ScAuO₂(101̄0) surface [P6₃/mmc, no. 194] / ML-RPBE / adsorption energy of O by RPBE: 2.92 eV
PdWSi [Pnma] / ML-r2SCAN meta-GGA / resistivity at 300 K: 54 μΩ cm
orthorhombic Zr₃AlN (010)/monoclinic Y₂SiO₅ (101̄) stack / ML-r²SCAN+rVV10 (remark: this method failed a lab check) / work of separation: 1.79 J/m²
Zn₄PdIr₂ [I4/mmm, no. 139] / ML-r2SCAN meta-GGA / predicted band gap: 0.00 eV
RbGeH₃ [P6₃mc, no. 186] / ML-r²SCAN+rVV10 / predicted band gap: 2.51 eV
Sn₄IrRhBa₂(031) surface [Amm2, no. 38] / ML-r2SCAN meta-GGA / work function: 3.45 eV
In₃TlO₈ [C2/m, no. 12] / ML-HSE06 hybrid DFT / formation energy: -0.96 eV/atom
ordered Cd₀.₂₅Zn₀.₇₅Se(301̄) surface [P2₁, no. 4] / ML-r²SCAN+rVV10 / ionization potential: 5.99 eV
Sn₂NiMg [Cmcm, no. 63] / ML-r2SCAN meta-GGA / plasma frequency: 4.94 eV
Zn₃Pt₇Nd [P4/nmm, no. 129] / ML-r2SCAN meta-GGA / shear modulus: 59 GPa
amorphous Si-Sn-Zn-O (cation ratio Si:Sn:Zn = 62:22:16) / ML-r²SCAN+rVV10 (remark: a learned potential made the glass) / Young's modulus: 71 GPa
Ti₂MgSrN₄ [P1̄, no. 2] / ML-r2SCAN meta-GGA / electronic permittivity: 6.37
largely disordered Al₃Ta/a-HfO₂ stack, interfacial oxygen 4.5 nm⁻² / ML-r2SCAN meta-GGA (remark: a learned potential made the glass; this method failed a lab check) / effective work function: 3.63 eV
bilayer PtAs / ML-r²SCAN+rVV10 (remark: this method failed a lab check) / work of separation: 0.537 J/m²
Sc₂Gd₃Rb₂K₃O₁₀ [R3̄m, no. 166] / ML-HSE06 hybrid DFT / electronic permittivity: 3.38
Pb₂OF₂ [P4₂/nmc, no. 137] / ML-r2SCAN meta-GGA / static dielectric constant: 18.9